Estimated by a model fitted to DFT

Q: What does ML-r²SCAN+rVV10 give for P63/mmc Zr(10-10) on Pca21 ZrO2(100) (remark: this method failed a lab check: work of separation)?
A: The work of separation (WoS) is 2.5 J/m^2.

Q: What does ML-r²SCAN+rVV10 give for a MoO2 (010) (P21/c)/YSi2 (10-10) (P6/mmm) stack?
A: The work of separation (WoS) is 1.94 J/m^2.

Q: What does ML-r²SCAN+rVV10 give for a MnPd (110) (P4/mmm)/Nb5Se4 (110) (I4/m) stack?
A: The work of separation (WoS) is 1.8 J/m^2.

Task: estimate the ML-r²SCAN+rVV10 result for P6/mmm YCu5(10-10) on P-3m1 PtSe2(0001).
Answer: work of separation (WoS) 1.77 J/m^2

Q: What does ML-r²SCAN+rVV10 give for AgMg (110) deposited on rock salt-structured VC (110) (remark: this method has passed no lab check, and failed one on pairs that react)?
A: The interfacial cleavage energy is 2.87 J/m^2.

Task: estimate the ML-r²SCAN+rVV10 result for a Tm (0001) (P63/mmc)/Ti2N (111) (P42/mnm) stack.
Answer: work of separation (WoS) 3.27 J/m^2

Task: estimate the ML-r²SCAN+rVV10 result for a ZrTe2 (0001) (P-3m1)/ZnSe (111)A (F-43m) stack (remark: this method failed a lab check: work of separation).
Answer: work of separation (WoS) 0.35 J/m^2

Task: estimate the ML-r²SCAN+rVV10 result for a Pd3Te2 (010) (Cmcm)/CaZrO3 (100) (Pnma) stack (remark: this method failed a lab check: work of separation).
Answer: work of separation (WoS) 1.03 J/m^2

Q: What does ML-r²SCAN+rVV10 give for a TiIr3 (110) (Pm-3m)/NdPt2 (110) (Fd-3m) stack?
A: The work of separation (WoS) is 4.57 J/m^2.

Task: estimate the ML-r²SCAN+rVV10 result for a NbPd3 (001) (I4/mmm)/KH (110) (Fm-3m) stack (remark: this method failed a lab check: work of separation).
Answer: work of separation (WoS) 1.36 J/m^2

Q: What does ML-r²SCAN+rVV10 give for K (110) deposited on α-MoB-structured MoB (112) (remark: this method has passed no lab check, and failed one on pairs that react)?
A: The interfacial cleavage energy is 1.24 J/m^2.

Q: What does ML-r²SCAN+rVV10 give for a LiNbO2 (0001) (P63/mmc)/Ca4As2O (001) (I4/mmm) stack?
A: The work of separation (WoS) is 0.99 J/m^2.

Task: estimate the ML-r²SCAN+rVV10 result for Fm-3m ZrN(100) on Fm-3m PtSn2(110).
Answer: work of separation (WoS) 1.58 J/m^2

Q: What does ML-r²SCAN+rVV10 give for an Ir (100) (Fm-3m)/YCo5 (10-10) (P6/mmm) stack?
A: The work of separation (WoS) is 5.19 J/m^2.

Task: estimate the ML-r²SCAN+rVV10 result for P4/mbm V3B2(100) on Fm-3m ZrN(100).
Answer: work of separation (WoS) 3.29 J/m^2

Q: What does ML-r²SCAN+rVV10 give for a CaCrO4 (100) (I41/amd)/PbF2 (111) (Fm-3m) stack?
A: The work of separation (WoS) is 0.68 J/m^2.